Compound & Space group & System & Method & Remark & Result \\
\hline
ML platinum diselenide on a nickel disilicide (110) electrode & - & - & ML-r²SCAN+rVV10 & - & unrelaxed work of adhesion 0.50 J/m² \\
Zn3TeS2 & Cc & - & ML-r2SCAN meta-GGA & - & average LTC at 300 K excluding isotope scattering, from r2SCAN Boltzmann transport calculations 13.6 W/m·K \\
Te₄Os₃Ru₃Se₁₂ & P6/mmm & - & ML-r2SCAN meta-GGA & - & predicted band-gap energy 0.00 eV \\
Mg₂PN₃ & P2₁/c & - & ML-r2SCAN meta-GGA & - & E_form -1.08 eV per atom \\
Na₃Ba₂CaTi₃Ta₃O₁₈ & P3m1 & - & ML-r2SCAN meta-GGA & - & r2SCAN-calculated ε_inf 5.10 \\
a-Sn₁₂Al₅Sb₁₈Se₆₅ & - & - & ML-r²SCAN+rVV10 & a learned potential made the glass & energy of formation ΔEf -0.28 eV per atom \\
Ba₂Ir₅Sb (barium iridium antimonide) & C2/m & - & ML-r2SCAN meta-GGA & - & plasma energy ħω_p 2.32 eV \\
CuPdO₂ (copper palladium oxide) & C2/m & - & ML-r2SCAN meta-GGA & - & hole effective mass 1.70 m0 \\
K₆CdAs₂Se & R3̄m & - & ML-r²SCAN+rVV10 & - & G-modulus 7.7 GPa \\
intermetallic MnCo₂Pt₂ & P4/m & - & ML-r2SCAN meta-GGA & - & G-modulus 81 GPa \\
NaAlW₂Si₃N₈ & P1̄ & temperature: 300 & ML-r2SCAN meta-GGA & - & average LTC at 300 K excluding isotope scattering, from r2SCAN Boltzmann transport calculations 74 W/m·K \\
Ca4MnSe5 & I-4 & - & ML-r²SCAN+rVV10 & - & hole effective mass 5.7 m0 \\
Co & Pm3̄n & dilute limit of Pt doping & ML-r2SCAN meta-GGA & - & dissolution energy from the elemental solute -0.27 eV \\
Tl₂Ca₂Te₃ (thallium calcium telluride) & R3̄m & - & ML-r2SCAN meta-GGA & - & low-frequency dielectric constant 20.3 \\
TaTiIn₄SiAu₈ & R3m & - & ML-r2SCAN meta-GGA & - & plasma energy ħω_p 3.68 eV \\
Fm3̄m gold(110) on P2₁2₁2₁ germanium difluoride (011) & - & - & ML-r²SCAN+rVV10 with HSE06 band edges & this method failed a lab check & electron injection barrier 2.57 eV \\